SnMg5S6 [C2/m] by ML-r²SCAN → intensity of the strongest infrared line 1785 km/mol